# Surrogate-model predictions for possibly hypothetical materials

We ran ML-HSE06 on monoclinic barium calcium magnesium oxide (BaCa6MgO8) in C2/c, monoclinic and found that its high-frequency dielectric constant is 3.43.

We ran ML-HSE06 on tetragonal zinc manganese chromium fluoride (ZnMnCr2F8) in P4/mcc, tetragonal and found that its high-frequency dielectric constant is 2.36.

When triclinic strontium neodymium platinum fluoride (Sr5NdPt3F25) in P1, triclinic is calculated with ML-r2SCAN, the high-frequency dielectric constant is 2.54.

When rhombohedral BaO12S3Ti in R3c, rhombohedral is calculated with ML-HSE06, the high-frequency dielectric constant is 2.80.

When rhombohedral strontium tantalum oxide (Sr3TaO5) in R-3, rhombohedral is calculated with ML-r2SCAN, the ε_elec from r2SCAN is 4.86.

When MnS in P63mc is calculated with ML-r2SCAN, the ε_elec from r2SCAN is 5.26.

We ran ML-r2SCAN on tetragonal lead metatantalate (PbTa2O6) in P4/mmm, tetragonal and found that its high-frequency dielectric constant is 5.54.

When PdSnF6 in R-3 is calculated with ML-HSE06, the high-frequency dielectric constant is 2.44.

When SrLa2Al2O7 in R32 is calculated with ML-r2SCAN, the high-frequency dielectric constant is 3.68.

We ran ML-r2SCAN on monoclinic LiS2Sb in C2/m, monoclinic and found that its ε_elec from r2SCAN is 10.7.

We ran ML-r2SCAN on Na2Li3Lu5O10 in P-1 and found that its high-frequency dielectric constant is 3.51.

We ran ML-r2SCAN on hexagonal GeNaNd3S7 in P6_3, hexagonal and found that its high-frequency dielectric constant is 6.41.

When tetragonal GaGeNaSb4 in I-4, tetragonal is calculated with ML-r2SCAN, the ε_elec from r2SCAN is 15.0.

We ran ML-HSE06 on tetragonal silver scandium tin selenide (AgScSnSe4) in I-4, tetragonal and found that its high-frequency dielectric constant is 6.26.

When trigonal radium magnesium iron hydride (RaMg2FeH8) in P-3m1, trigonal is calculated with ML-r2SCAN, the high-frequency dielectric constant is 4.19.

We ran ML-r2SCANh on NiW2O7 in P21/m and found that its high-frequency dielectric constant is 4.81.